Estimates for ideal, clean interfaces

I4/mmm NbPd3(001) on P4/nmm LiOH(001)
functional: surrogate r2SCAN+rVV10
remark: this method failed a lab check: work of separation
interfacial work of separation: 0.67 J/m^2

CoAl (110) on top of diamond-type C (001)
functional: surrogate r2SCAN+rVV10
remark: this method failed its lab check
interfacial work of separation: 3.11 J/m^2

film of DyH$_2$ (111) on Na (110)
functional: surrogate r2SCAN+rVV10
interfacial work of separation: 0.65 J/m^2

Pm-3n Mo3Si(110) on R-3m KHoS2(10-14)
functional: surrogate r2SCAN+rVV10
remark: this method failed a lab check: work of separation
interfacial work of separation: 1.78 J/m^2